{"formula": "Mg12Ag7Al2(0001) surface", "sg": "P3", "xc": "an ML model of the study of adsorption in HSE06+D4 (starting from r²SCAN's structures)", "energy of adsorption of OH from the D4-corrected HSE06 hybrid functional [eV]": -1.68}
{"formula": "Co8Si7Sn5(20-21) surface", "sg": "P3m1", "xc": "an ML model of the study of adsorption in HSE06 (starting from r²SCAN's structures)", "S adsorption energy (HSE06) [eV]": -1.20}